compound	space group	case	method	result
KYMg6S8	P-3m1	temperature: 300	ML-r2SCAN	mean lattice thermal conductivity with one isotope of each element at 300 K by the Boltzmann equation in r2SCAN 10.4 W/(m K)
InAg3TeRh2S5	Cc	at 300 kelvin	ML-r2SCAN+rVV10	isotopically pure lattice thermal conductivity 1.09 W/(m K)